Estimates, from a fitted model

Columns: ML-estimated band gap [electron-volts]; ML-estimated characteristic Debye temperature [K]; ML-estimated shear modulus [GPa]
Ba7Rb3In3As4Se19, 2.1 172 14.5
LaCo7O12, 0.61 579 97
Sc0.12In0.88N, 1.5 398 57
Mg0.69Ni0.31O, 4.4 796 113
Ca0.6575Fe1.9725B0.18O4, 2.1 492 52
CuBiSeCl2, 1.2 192 17.5
Sr2EuNbO6, 3.5 405 63
FeN1.7P0.3C2O2, 3.2 326 16.6